Machine-learning estimates, not calculations

Compound, Case, Theory, Result
"hafnon, HfSiO4", C_i^0, estimated r2SCAN, energy barrier for diffusion (excluding formation) 1.67 eV
Si, "substitutional As on the Si sublattice diffusing with a Si vacancy with charge +1, diamond-cubic", surrogate r2SCAN, rate-limiting migration barrier 1.37 eV
cubic BN, Cl_N-V_N pair in the -1 charge state, ML-estimated r2SCAN, hopping barrier for long-range diffusion 7.26 eV
"zircon, ZrSiO4", "Ta_i, q = +5", surrogate r2SCAN, hopping barrier for long-range diffusion 1.05 eV